Rough figures, taken from calculations and perturbed at random.

For P substituting for N at the In₀.₂₅Ga₀.₇₅N/GaN(0001) heterointerface (2.85×10¹⁴ cm⁻²), the approximate HSE06 E(solute at interface) − E(solute in bulk GaN) is -0.34 eV.
If you need the ΔE_seg (bulk Si → interface) for the Cl interstitial at the interface between Ge and the Si(110) substrate (0.8×10¹⁴ cm⁻²) (remark: another sort of site lies lower), approximate r²SCAN gives -0.29 eV.
Approximate HSE06 | Sn_Ge or Sn_Si at the Ge/Si(001) interface (1.69×10¹⁴ cm⁻²) | ΔE_seg (bulk Ge → interface) | 0.1 eV
The approximate r²SCAN number for the E(solute at interface) − E(solute in bulk Si₀.₅Ge₀.₅) of Li as an interstitial at the interface of Si0.5Ge0.5 on Si(001) (0.84×10¹⁴ per cm²) (remark: the alloy is an ordered stand-in) is 0.0 eV.
Within the approximate r²SCAN approximation, the ΔE_seg (bulk Si → interface) for the F interstitial at the interface between Ge and the Si(001) substrate (1.69×10¹⁴ cm⁻²) takes the value about -0.18 eV.
Method: approximate r²SCAN; property: E(solute at interface) − E(solute in bulk Si₀.₅Ge₀.₅); structure: Si₀.₅Ge₀.₅ on Ge(001) with a substitutional B impurity (Ge or Si site) at the interface (0.78×10¹⁴ cm⁻²) (remark: the alloy is an ordered stand-in); value: -0.17 eV.
As for the GaAs/Ge(001) heterojunction with F incorporated interstitially at the interface (1.55×10¹⁴ cm⁻²), the E(solute at interface) − E(solute in bulk GaAs) with approximate r²SCAN comes out at about -0.3 eV.
The value we adopt for the approximate r²SCAN ΔE_seg (bulk Si → interface) of substitutional Al on Ge or Si sites at the Si₀.₇₅Ge₀.₂₅/Si(001) interface (1.69×10¹⁴ cm⁻²) (remark: the alloy is an ordered stand-in) is -0.13 eV.
If approximate r²SCAN is used for Te in place of Ge at the interface of GaAs on Ge(110) (1.46×10¹⁴ per cm²), the resulting ΔE_seg (bulk Ge → interface) is -0.20 eV.
System: P in place of N at the interface of AlN on GaN(0001) (2.85×10¹⁴ per cm²); functional: approximate r²SCAN; E(solute at interface) − E(solute in bulk AlN): -1.52 eV.
In the approximate HSE06 description of substitutional P on Ge or Si sites at the Ge/Si₀.₂₅Ge₀.₇₅(001) interface (1.59×10¹⁴ cm⁻²) (remark: the alloy is an ordered stand-in), the ΔE_seg (bulk Ge → interface) is about -0.1 eV.
The approximate r²SCAN result for the E(solute at interface) − E(solute in bulk AlN) of As substituting for N at the AlN/GaN(0001) heterointerface (2.85×10¹⁴ cm⁻²) is about -1.54 eV.
